formula  method  remark  metal gate effective work function [eV]
Pd3Mn in contact with Al2O3, with 2 O/nm² at the interface  ML-r²SCAN  a learned potential made the glass; this method failed a lab check  5.35
crystalline W3MgN4 in contact with HfSiO4, with 7 O/nm² at the interface  ML-r²SCAN  a learned potential made the glass; this method failed a lab check  5.20